Machine-learning estimates, not calculations

Within ML-hybrid DFT (HSE06), a Sc–Y defect pair (Sc_{Ga}–Y_{Ga}) in wurtzite GaN is found to have a binding energy (positive if they attract) (between neutral defects) of 0 eV.
Within ML-hybrid DFT (HSE06), a La–Re defect pair (La_{Hf}–Re_{Hf}) in m-HfO₂ is found to have a binding energy (positive if they attract) (La_Hf(-1) + Re_Hf(-2) → La_Hf–Re_Hf(-3)) of -0.09 eV.
Within ML-hybrid DFT (HSE06), a P–Te defect pair (P_{Si}–Te_{O}) in α-quartz SiO₂ is found to have a binding energy (positive if they attract) (P_Si(+1) + Te_O(0) → P_Si–Te_O(+1)) of 0.7 eV.
Within ML-hybrid DFT (HSE06), H on Si's site next to vanadium (V, which isn't a vacancy) on Si's site in 4H-SiC (P63mc) is found to have a binding energy (positive if they attract) (H_Si(-1) + vanadium_Si(+1) → H_Si–vanadium_Si(0)) of 1.05 eV.
Within estimated hybrid DFT (HSE06), an As–Ge defect pair (As_{Ga}–Ge_{Ga}) in zinc-blende GaAs is found to have a binding energy (positive if they attract) (Fermi level at mid-gap) of -0.1 eV.
Within ML-hybrid DFT (HSE06), a Ca–Zr defect pair (Ca_{Al}–Zr_{Al}) in theta-Al₂O₃ is found to have a binding energy (positive if they attract) (Ca_Al(0) + Zr_Al(+1) → Ca_Al–Zr_Al(+1)) of 0.28 eV.
A Nb–Zn defect pair (Nb_{Ga}–Zn_{Ga}) in β-Ga₂O₃ (No. 12) was studied in ML-predicted hybrid DFT (HSE06), where its binding energy (positive if they attract) (Nb_Ga(0) + Zn_Ga(-1) → Nb_Ga–Zn_Ga(-1)) equals 0.11 eV.
A F–Ni defect pair (Fᵢ–Niᵢ) in zinc-blende InP (No. 216) was studied in ML-predicted hybrid DFT (HSE06), where its binding energy (positive if they attract) (between neutral defects) equals 0.78 eV.